Surrogate-model predictions

Formula & Space group & Case & Theory & Remark & Result \\
\hline
Si & - & C–Mn complex (C(Si)–Mn(i)) & ML-estimated HSE06 & shallow levels aren't counted & ε(+2/+1) − Ev 0.25 eV \\
hafnon (HfSiO4) & - & Re–Y complex (Re(Si)–Y(Hf)) & surrogate HSE06 & shallow levels aren't counted & ε(-1/-2) − Ev 5.84 eV \\
rutile TiO2 & - & Re–Sn complex (Re(Ti)–Sn(Ti)) & surrogate HSE06 & shallow levels aren't counted & ε(+3/+2) − Ev 2.01 eV \\
C & Fd-3m & Co–Cr complex (Co(i)–Cr(i)) & estimated HSE06 & shallow levels aren't counted & ε(+2/+1) − Ev 1.9 eV \\
InGaZnO4 & P2/m & Sb–W complex (Sb(In)–W(In)), an ordered alloy & ML-HSE06 & shallow levels aren't counted & ε(+3/+2) − Ev 2.86 eV \\
wurtzite GaN & P63mc & Te on N's site next to W on Ga's site & ML-HSE06 & shallow levels aren't counted & ε(+1/0) − Ev 3.09 eV \\
beta-Ga2O3 & C2/m & Ge on Ga's site next to interstitial Na & ML-HSE06 & shallow levels aren't counted & ε(+2/0) − Ev 4.03 eV \\
rutile GeO2 & - & Se–Si complex (Se(O)–Si(O)) & estimated HSE06 & shallow levels aren't counted & ε(0/-1) − Ev 3.09 eV \\
hexagonal La2O3 & - & Ca–W complex (Ca(La)–W(La)) & ML-HSE06 & shallow levels aren't counted & ε(-3/-4) − Ev 4.95 eV \\
GaAs & - & As–Cd complex (As(Ga)–Cd(Ga)) & ML-HSE06 & shallow levels aren't counted & ε(0/-1) − Ev 1.1 eV \\
Si2N2O & Cmc21 & P on O's site next to Te on N's site & estimated HSE06 & shallow levels aren't counted & ε(0/-2) − Ev 5.45 eV \\
4H-SiC & P63mc & interstitial C next to interstitial K & ML-HSE06 & shallow levels aren't counted & ε(0/-1) − Ev 2.17 eV \\